Estimates, from a fitted model

Columns: ML-estimated high-frequency dielectric constant; ML-estimated Debye temperature Θ_D [K]; ML-estimated highest Raman-active frequency [cm⁻¹]
MnBi0.22Sb1.78Te4 is 30.0 165 169
ZnRe2H8O12 is 3.03 272 2633
Sn2Sb2Te4Se is 37.3 173 169
Zn0.04Cd0.96As2 is 11.2 216 262
Nb2ZnPb3O9 is 5.9 309 798
Ho2Se3 is 6.8 228 205
Al0.1Ga0.9N is 4.97 638 731
In0.4Al0.6N is 4.86 605 767
Bi2SBr2O11 is 4.00 238 1027
MnBi0.07Sb1.93Te4 is 30.3 164 168
Na0.08Li0.92FeO2 is 5.00 596 654
KTiNbO5 is 4.21 467 951